Values estimated by a neural network for materials that may not exist (not calculations).

Within ML-DFT-r2SCAN, amorphous Ti43Nb37Ni20 oxide (remark: a learned potential made the glass) is found to have a dielectric constant κ (static) of 25.2.

Within ML-DFT-r2SCAN, amorphous Sr64Y36 oxynitride with 38% N (remark: a learned potential made the glass) is found to have a dielectric constant κ (static) of 17.4.

(SnO<sub>2</sub>)<sub>0.57</sub>(TiO<sub>2</sub>)<sub>0.34</sub>(ZnO)<sub>0.09</sub> glass was studied in ML-DFT-r2SCAN (remark: a learned potential made the glass), where its dielectric constant κ (static) equals 17.8.

(SiO<sub>2</sub>)<sub>0.62</sub>(WO<sub>3</sub>)<sub>0.293</sub>(P<sub>2</sub>O<sub>5</sub>)<sub>0.087</sub> glass was studied in ML-DFT-r2SCAN (remark: a learned potential made the glass), where its dielectric constant κ (static) equals 5.43.

Within ML-DFT-r2SCAN, Ti$_{0.92}$La$_{0.08}$O$_{0.59}$N$_{0.92}$ glass (remark: a learned potential made the glass) is found to have a dielectric constant κ (static) of 36.0.

Within ML-DFT-r2SCAN, (ZrO<sub>2</sub>)<sub>0.64</sub>(CaO)<sub>0.36</sub> glass (remark: a learned potential made the glass) is found to have a dielectric constant κ (static) of 19.6.

Within ML-DFT-r2SCAN, (TeO<sub>2</sub>)<sub>0.57</sub>(TiO<sub>2</sub>)<sub>0.43</sub> glass (remark: a learned potential made the glass) is found to have a dielectric constant κ (static) of 24.3.

Within ML-DFT-r2SCAN, amorphous Sr36Si34Zr30 oxide (remark: a learned potential made the glass) is found to have a dielectric constant κ (static) of 12.1.

amorphous Co60Al34Ti6 oxide was studied in ML-DFT-r2SCAN (remark: a learned potential made the glass), where its dielectric constant κ (static) equals 12.3.

Within ML-DFT-r2SCAN, As<sub>38</sub>Sb<sub>9</sub>Se<sub>53</sub> glass (remark: a learned potential made the glass) is found to have a dielectric constant κ (static) of 14.0.

Within ML-DFT-r2SCAN, amorphous B55Si45 oxynitride with 38% N (remark: a learned potential made the glass) is found to have a dielectric constant κ (static) of 4.52.

amorphous 90.1SiO$_2$-5.5Y$_2$O$_3$-4.4P$_2$O$_5$ (mol%) was studied in ML-DFT-r2SCAN (remark: a learned potential made the glass), where its dielectric constant κ (static) equals 4.78.

B<sub>0.73</sub>Si<sub>0.27</sub>O<sub>1.09</sub>N<sub>0.363</sub> glass was studied in ML-DFT-r2SCAN (remark: a learned potential made the glass), where its dielectric constant κ (static) equals 4.05.

Si<sub>0.65</sub>Te<sub>0.35</sub>O<sub>1.607</sub>N<sub>0.262</sub> glass was studied in ML-DFT-r2SCAN (remark: a learned potential made the glass), where its dielectric constant κ (static) equals 8.0.

amorphous Zn66W17Ge17 oxide was studied in ML-DFT-r2SCAN (remark: a learned potential made the glass), where its dielectric constant κ (static) equals 12.2.

Within ML-DFT-r2SCAN, Al<sub>72</sub>H<sub>28</sub> glass (density 1.901 g/cm³) (remark: a learned potential made the glass) is found to have a dielectric constant κ (static) of 12.6.

Within ML-DFT-r2SCAN, (SiO<sub>2</sub>)<sub>0.74</sub>(GeO<sub>2</sub>)<sub>0.26</sub> glass (remark: a learned potential made the glass) is found to have a dielectric constant κ (static) of 4.20.

Within ML-DFT-r2SCAN, amorphous 75.8HfO$_2$-12.4Ta$_2$O$_5$-11.8Al$_2$O$_3$ (mol%) (remark: a learned potential made the glass) is found to have a dielectric constant κ (static) of 17.3.

Within ML-DFT-r2SCAN, B<sub>15</sub>C<sub>58</sub>H<sub>27</sub> glass (at.%, density 2.333 g/cm³) (remark: a learned potential made the glass) is found to have a dielectric constant κ (static) of 9.8.

(ZrO<sub>2</sub>)<sub>0.8</sub>(GeO<sub>2</sub>)<sub>0.147</sub>(In<sub>2</sub>O<sub>3</sub>)<sub>0.053</sub> glass was studied in ML-DFT-r2SCAN (remark: a learned potential made the glass), where its dielectric constant κ (static) equals 20.4.

Within ML-DFT-r2SCAN, Ge<sub>15</sub>Sb<sub>14</sub>Se<sub>17</sub>S<sub>54</sub> glass (remark: a learned potential made the glass) is found to have a dielectric constant κ (static) of 9.9.

Within ML-DFT-r2SCAN, (B<sub>2</sub>O<sub>3</sub>)<sub>0.46</sub>(Ta<sub>2</sub>O<sub>5</sub>)<sub>0.33</sub>(Lu<sub>2</sub>O<sub>3</sub>)<sub>0.21</sub> glass (remark: a learned potential made the glass) is found to have a dielectric constant κ (static) of 10.4.

Si<sub>0.56</sub>Al<sub>0.44</sub>O<sub>1.295</sub>N<sub>0.324</sub> glass was studied in ML-DFT-r2SCAN (remark: a learned potential made the glass), where its dielectric constant κ (static) equals 6.63.

Si<sub>0.82</sub>Ba<sub>0.12</sub>P<sub>0.06</sub>O<sub>0.896</sub>N<sub>0.676</sub> glass was studied in ML-DFT-r2SCAN (remark: a learned potential made the glass), where its dielectric constant κ (static) equals 7.37.